Neural-network predictions for real and hypothetical materials

ML-DFT (r2SCAN) run on C5N4 (space group I-4, #82), neutral N-site vacancy, N-rich growth conditions finished: formation energy E_f = 3.84 eV
ML-DFT (r2SCAN) run on GaIr3 (space group Pm-3m, #221), neutral Ir-site vacancy, Ir-rich growth conditions finished: formation energy E_f = 0.81 eV
ML-DFT (r2SCAN) run on Fe2Sc3Si3 (space group Cmcm, #63), neutral Sc-site vacancy, Sc-rich growth conditions finished: formation energy E_f = 3.35 eV
ML-r2SCAN+rVV10 run on LiScTe2 (space group P-421m), neutral Li vacancy, Li-rich finished: formation energy E_f = 1.92 eV
ML-DFT (r2SCAN) run on Ge4MgSr2Zn3 (space group P-4m2, #115), neutral Sr-site vacancy, Sr-rich growth conditions finished: formation energy E_f = 3.31 eV
ML-DFT (r2SCAN) run on LuMo2NaO8 (space group Pca21, #29), neutral Na-site vacancy, Na-rich growth conditions finished: formation energy E_f = 5.64 eV
ML-DFT (r2SCAN) run on CNSe2Y4 (space group P2/m, #10), neutral C-site vacancy, C-rich growth conditions finished: formation energy E_f = 2.25 eV
ML-DFT (r2SCAN) run on Zn3WO6 (space group R-3), neutral O vacancy, O-rich finished: formation energy E_f = 4.68 eV